Values estimated by a neural network for possibly hypothetical materials (not calculations).

With ML-r2SCAN+rVV10, we obtain for S<sub>2</sub>Sc (P2<sub>1</sub>/c) (T/K = 300) an isotopically pure lattice thermal conductivity of 3.6 W/m-K.
With ML-r2SCAN+rVV10, we obtain for the 1L h-BN/Co(10-10) interface an unrelaxed work of adhesion of 0.53 J m-2.